Rough figures, taken from calculations and perturbed at random

InGaZnO4 (P2/m), Al replacing a Zn atom paired with a missing Zn atom, an ordered alloy / approximate HSE06 / association energy for Al_Zn(+1) + v_Zn(-2) → Al_Zn–v_Zn(-1): 0.42 eV
monoclinic HfO2, interstitial O atom next to H at an interstitial site / approximate HSE06 / energy gain upon H_i(+1) + O_i(0) → H_i–O_i(+1): 0.22 eV
wurtzite GaN, complex of substitutional Sn on the Ga sublattice and a F_i interstitial / approximate HSE06 (remark: F_i can rearrange into a lower defect) / fixed-charge binding energy for Sn_Ga(+1) + F_i(0) → Sn_Ga–F_i(+1): 0.72 eV
4H-SiC, single F atom replacing C as a nearest neighbour of Be occupying one Si site / approximate HSE06 / binding energy associated with Be_Si(-2) + F_C(+3) → Be_Si–F_C(+1): 4.24 eV
wurtzite AlN, Zn at a site normally held by Al paired with substitutional Ca on the Al site at nearest-neighbour distance / approximate HSE06 / association energy for Ca_Al(+1) + Zn_Al(0) → Ca_Al–Zn_Al(+1): 0.58 eV
2H-MoS2 (P63/mmc), W_Mo-V_Mo pair / approximate HSE06 / binding energy (positive if they attract) (W_Mo(0) + v_Mo(-2) → W_Mo–v_Mo(-2)): 0.05 eV
diamond cubic Si, P-on-Si substitution next to Zn occupying one Si site / approximate HSE06 / binding energy (positive if they attract) (between neutral defects): 1.63 eV
diamond, Si on C's site next to interstitial C / approximate HSE06 / binding energy evaluated at the valence band's top: 0.93 eV
low quartz (SiO2), nearest-neighbour configuration of the H interstitial and Ge substituting for Si / approximate HSE06 / binding energy in the neutral charge state: 0.86 eV
cubic Y2O3, Al_Y-N_O pair / approximate HSE06 / fixed-charge binding energy for Al_Y(0) + N_O(+3) → Al_Y–N_O(+3): 2.41 eV
MgO (Fm-3m), Na_Mg-Ti_Mg pair / approximate HSE06 / binding energy for E_F pinned at the valence band's top: 0.19 eV
cubic ZnTe, nearest-neighbour pair of N at a site normally held by Te and the H_i defect / approximate HSE06 / binding energy (positive if they attract) (between neutral defects): 3.58 eV